Machine-learning estimates, not calculations

With ML-predicted HSE06, we obtain for S incorporated on the O sublattice adjacent to Zn incorporated on the In sublattice in c-indium sesquioxide a binding energy (positive if they attract) (between neutral defects) of 1.49 eV.
Calculations on Y incorporated on the Al sublattice adjacent to a H interstitial in θ-aluminium oxide in C2/m, #12 with surrogate HSE06 (remark: shallow levels aren't counted) yield a transition level above valence band (+1/-1) of 4.26 eV.
Calculations on La incorporated on the Zr sublattice adjacent to Sc incorporated on the Zr sublattice in ordered Hf0.5Zr0.5O2 in Pc, #7 (an ordered alloy) with surrogate HSE06 yield a binding energy (positive if they attract) (La_Zr(+1) + Sc_Zr(+1) → La_Zr–Sc_Zr(+2)) of 1.06 eV.
Calculations on As incorporated on the O sublattice adjacent to a Na interstitial in quartz (silicon dioxide) in P3221, #154 with ML-estimated HSE06 yield a binding energy (positive if they attract) (As_O(+2) + Na_i(+1) → As_O–Na_i(+3)) of -1 eV.
With surrogate HSE06, we obtain for Mg on Hf's site next to interstitial Cr in monoclinic HfO2 in P21/c a binding energy (positive if they attract) (Mg_Hf(-2) + Cr_i(+4) → Mg_Hf–Cr_i(+2)) of 3.3 eV.
Calculations on interstitial H next to interstitial Li in beta-Ga2O3 in C2/m with ML-predicted HSE06 yield a binding energy (positive if they attract) (Fermi level at the host's own trapped hole's level) of -0.23 eV.
With ML-predicted HSE06, we obtain for Cl incorporated on the Si sublattice adjacent to Zr incorporated on the C sublattice in 4H-carborundum in P63mc, #186 (remark: shallow levels aren't counted) a transition level above valence band (-1/-2) of 3.02 eV.
Calculations on Al incorporated on the Ge sublattice adjacent to Ga incorporated on the Si sublattice in zinc-blende Si0.5Ge0.5 (an ordered alloy) with ML-predicted HSE06 (remark: shallow levels aren't counted) yield a transition level above valence band (-1/-2) of 0.4 eV.
With ML-estimated HSE06, we obtain for N incorporated on the O sublattice adjacent to an O self-interstitial in monoclinic zirconium oxide in P21/c, #14 (remark: shallow levels aren't counted) a transition level above valence band (-1/-3) of 2.89 eV.
With ML-estimated HSE06, we obtain for Na incorporated on the Sn sublattice adjacent to Si incorporated on the Sn sublattice in rutile stannic oxide a binding energy (positive if they attract) (Na_Sn(-2) + Si_Sn(0) → Na_Sn–Si_Sn(-2)) of 0.93 eV.
Calculations on Mo incorporated on the Zn sublattice adjacent to Sr incorporated on the Zn sublattice in zincite (zinc(II) oxide) with ML-HSE06 (remark: shallow levels aren't counted) yield a transition level above valence band (+2/+1) of 1.87 eV.
With estimated HSE06, we obtain for Fe migration by the interstitial mechanism in Ge in Fd-3m (diamond-cubic, charge +2) a migration barrier of 0.5 eV.